| Crystal | Theory | Remark | Electron barrier from the first layer into the second [eV] |
|---|---|---|---|
| GaAsP (31.25% P)/In0.4375Al0.5Ga0.0625P heterostructure, coherently strained to (110)-oriented GaAs0.8125P0.1875 | ML-HSE06 + spin-orbit coupling | this method failed a lab check | -0.13 |